Estimates for ideal, clean interfaces

Crystal	Method	Remark	Interfacial work of separation [J m-2]
Zr(0001) on LaAlO3(11−20) (rhombohedral perovskite structure)	surrogate r²SCAN+rVV10	this method failed a lab check: a work of adhesion's change between two substrates	2.29
rhombohedral Bi(01-12) grown on monoclinic Pt3Si(10-1)	surrogate r²SCAN+rVV10	-	1.78
Fm-3m Al(111) on P-3m1 Sc2C(10-10)	surrogate r²SCAN+rVV10	-	2.3
B2 NdZn(110) grown on hexagonal MoSe2(0001)	surrogate r²SCAN+rVV10	this method failed a lab check: work of separation	1.07
cubic HfRu(100) grown on cubic C(110)	surrogate r²SCAN+rVV10	this method failed a lab check: work of separation	5.43
Cu(001) on top of V-terminated V3Si(001)	surrogate r²SCAN+rVV10	this method has passed no lab check, and failed one on pairs that react	3.73
Pm-3m HoTl(111) on P6/mmm FeSn(0001)	surrogate r²SCAN+rVV10	-	2.89
monoclinic Ba2Bi2O5(10-1) grown on orthorhombic KAuO2(011)	surrogate r²SCAN+rVV10	-	0.46
orthorhombic FeAl6(001) grown on orthorhombic Ta5B6(010)	surrogate r²SCAN+rVV10	-	4
tetragonal NbP(001) grown on tetragonal Ba3TiS5(001)	surrogate r²SCAN+rVV10	this method failed a lab check: work of separation	1.25
rhombohedral PdCoO2(0001) grown on rhombohedral CaCO3(0001)	surrogate r²SCAN+rVV10	this method failed a lab check: work of separation	1.11
P4/mmm Ba2Nb5O9(001) on I4/mmm WSi2(101)	surrogate r²SCAN+rVV10	-	1.61
antifluorite Ir2P(110) grown on B2 LiTl(100)	surrogate r²SCAN+rVV10	-	2.45
hexagonal SrPd5(10-10) grown on orthorhombic Nb2B3(010)	surrogate r²SCAN+rVV10	-	4.47
hexagonal Ti2InN(0001) grown on fcc Cu(100)	surrogate r²SCAN+rVV10	-	4.51
hexagonal V2AlC(0001) grown on trigonal Sm2O2S(0001)	surrogate r²SCAN+rVV10	this method failed a lab check: work of separation	2.5